Estimated by a model fitted to DFT

When the Hf(10-11)/TcP3(100) interface is calculated with ML-r²SCAN+rVV10 (remark: this method failed a lab check: work of separation), the work of separation is 3.91 J/m^2.
We ran ML-r²SCAN+rVV10 on the PrMg(100)/CoGa(110) interface and found that its work of separation is 2.72 J/m^2.
When the ZrS3(001)/CuBSe2(103) interface is calculated with ML-r²SCAN+rVV10, the work of separation is 0.34 J/m^2.
When the interface between Li(110) and MnP-type PtSi(111) is calculated with ML-r²SCAN+rVV10 (remark: this method has passed no lab check, and failed one on pairs that react), the work of separation is 2.48 J/m^2.
We ran ML-r²SCAN+rVV10 on the BeTe(100)/RbGeI3(110) interface and found that its work of separation is 0.3 J/m^2.
We ran ML-r²SCAN+rVV10 on the Ta(110)/Cu2ZnSnS4(100) interface (remark: this method failed a lab check: work of separation) and found that its work of separation is 2.96 J/m^2.
When Pbca HfO2(010) on C2/c YNbO4(010) is calculated with ML-r²SCAN+rVV10, the work of separation is 2.72 J/m^2.
We ran ML-r²SCAN+rVV10 on Fm-3m TiC(100) on I-42d AgGaSe2(101) (remark: this method failed a lab check: work of separation) and found that its work of separation is 0.92 J/m^2.
When the PtSb(10-10)/SrHfO3(010) interface is calculated with ML-r²SCAN+rVV10 (remark: this method failed a lab check: work of separation), the work of separation is 0.6 J/m^2.
When Fm-3m K2O(111) on Pnma MoO3(100) is calculated with ML-r²SCAN+rVV10, the work of separation is 0.83 J/m^2.
We ran ML-r²SCAN+rVV10 on the Cs2Se3(110)/BiF3(101) interface and found that its work of separation is 0.61 J/m^2.
We ran ML-r²SCAN+rVV10 on the CoGe2(110)/RbAu(110) interface (remark: this method failed a lab check: work of separation) and found that its work of separation is 1.12 J/m^2.
We ran ML-r²SCAN+rVV10 on the Au(111)/BaF2(110) interface (remark: this method failed a lab check: work of separation) and found that its work of separation is 0.41 J/m^2.
We ran ML-r²SCAN+rVV10 on the NbGa3(001)/ZnGeN2(100) interface (remark: this method failed a lab check: work of separation) and found that its work of separation is 2.25 J/m^2.
We ran ML-r²SCAN+rVV10 on Pm-3m TaIr3(100) on P63/mmc Os(0001) and found that its work of separation is 6.21 J/m^2.
We ran ML-r²SCAN+rVV10 on the interface between Sr(001) and orthorhombic perovskite-type CaZrO3(001) (remark: this method failed a lab check: a work of adhesion's change between two substrates) and found that its work of separation is 0.77 J/m^2.
When the Na(110)/WB2(10-12) interface is calculated with ML-r²SCAN+rVV10, the work of separation is 1.53 J/m^2.
We ran ML-r²SCAN+rVV10 on the FeNi3(111)/Pd4S(100) interface and found that its work of separation is 3.48 J/m^2.
We ran ML-r²SCAN+rVV10 on the SrTl(100)/ScGe2(021) interface and found that its work of separation is 1.92 J/m^2.
We ran ML-r²SCAN+rVV10 on the CoGa(111)/Li(100) interface and found that its work of separation is 2.59 J/m^2.
When the Ta2N(10-10)/AlB2-type YSi2(10-10) interface is calculated with ML-r²SCAN+rVV10, the work of separation is 3.02 J/m^2.
We ran ML-r²SCAN+rVV10 on the TaO2(100)/V2GaC(0001) interface and found that its work of separation is 3.49 J/m^2.
We ran ML-r²SCAN+rVV10 on the Na2HgO2(001)/LuN(100) interface and found that its work of separation is 1.96 J/m^2.
We ran ML-r²SCAN+rVV10 on the Co2FeAl(110)/Rh(111) interface and found that its work of separation is 4.83 J/m^2.